Please note that all values here are machine-learned estimates of the indicated method's results, not actual calculations or measurements. Some random noise has been added.

As for a single La atom replacing Si next to an interstitial Al atom in SiGe, ordered as zinc blende (the real alloy is random), the neutral-pair binding energy with ML-HSE06 comes out at about 2.9 eV.
Within ML-HSE06, the neutral binding energy (referenced to the two isolated neutral defects, positive if pairing is favoured) for the nearest-neighbour configuration of interstitial Ti and an extra Ti atom between lattice sites in germanium comes to about 1.2 eV.
The ML-HSE06 value of the neutral binding energy (referenced to the two isolated neutral defects, positive if pairing is favoured) for a defect pair in SiGe, ordered as zinc blende (the real alloy is random) with substitutional Sb on the Si site next to the H_i defect is 0.6 eV.
Q: What is the ML-HSE06 incremental binding energy (separate cluster and interstitial minus the combined complex, all neutral) for the complex formed when an extra H atom between lattice sites joins a vacancy whose nearest neighbours include one Bi in silicon? A: about 2.2 eV.
